| Compound | Space group | Case | Functional | Defect formation energy [eV] |
|---|---|---|---|---|
| Y10CoPt3Rh3 | Pmm2 | neutral platinum vacancy (V_Pt), Pt-rich chemical potentials | ML-r2SCAN | 2.91 |
| IrAgO5 | Pnma | neutral silver vacancy (V_Ag), Ag-rich chemical potentials | ML-r²SCAN+U | 2.00 |
| Rb2PbUO6 | Fm-3m | neutral oxygen vacancy (V_O), O-rich chemical potentials | ML-r2SCAN | 2.10 |
| LaRuC2 | Cc | neutral C vacancy, C-rich | ML-r2SCAN | 1.08 |
| Co2NiPtAl4 | R-3m | neutral nickel vacancy (V_Ni), Ni-rich chemical potentials | ML-r2SCAN | 1.40 |
| CoPdGe | P-1 | neutral cobalt vacancy (V_Co), Co-rich chemical potentials | ML-r2SCAN | 0.29 |
| PdCd | Pm-3m | neutral palladium vacancy (V_Pd), Pd-rich chemical potentials | ML-r2SCAN | 1.09 |
| BaZrO3 | R-3 | neutral O vacancy, O-rich | ML-r2SCAN | 6.70 |